Learned estimates of DFT results

At the ML-r2SCAN meta-GGA level, YRu$_{2}$Pb$_{2}$ (space group I4/mmm, no. 139) shows an unscreened plasma frequency of 3.64 eV.
At the ML-r2SCAN meta-GGA level, the (2 1 0) Nb$_{6}$CuBi surface (space group Pm$\bar{3}$, no. 200) shows a surface energy γ of 1.83 J m-2.
At the ML-r2SCAN+rVV10 with HSE06 band edges level, cubic Mg$_{3}$NF$_{3}$ (100) on a rhombohedral Ba$_{3}$As$_{2}$O$_{8}$ (0001) substrate shows a valence band offset (Mg$_{3}$NF$_{3}$ relative to Ba$_{3}$As$_{2}$O$_{8}$) of 1.85 eV.
At the ML-DD-RSH-CAM level, interstitial H (H$_\text{i}$) in calcium molybdenum oxide (space group I4$_{1}$/a, no. 88) (remark: further charges may be stable) shows a (0/+1) thermodynamic transition level above the valence band edge of 4.40 eV.
According to ML-r2SCAN meta-GGA, the (0 1 0) La$_{2}$ZrRuO$_{6}$ surface (space group P2$_{1}$/c, no. 14) has a surface energy γ of 1.42 J m-2.
According to an ML model of a dielectric-dependent hybrid + spin-orbit coupling, a NaNbO$_{3}$/Sr$_{x}$Pb$_{1-x}$TiO$_{3}$ (x = 0.5) heterostructure on a (001) Sr$_{0.5}$Pb$_{0.5}$TiO$_{3}$ substrate (remark: this method failed a lab check) has a conduction band offset (Sr$_{0.5}$Pb$_{0.5}$TiO$_{3}$ relative to NaNbO$_{3}$) of 0.29 eV.
At the ML-r2SCAN+U level, Cr$_{2}$GaNiSbO$_{9}$ (space group Amm2, no. 38) (remark: without LO-TO splitting) shows a highest-frequency Γ mode without LO–TO splitting of 759 cm-1.
According to ML-r2SCAN meta-GGA, Ba$_{2}$Au$_{4}$Sn$_{3}$As (space group P$\bar{4}$m2, no. 115) has an unscreened plasma frequency of 4.02 eV.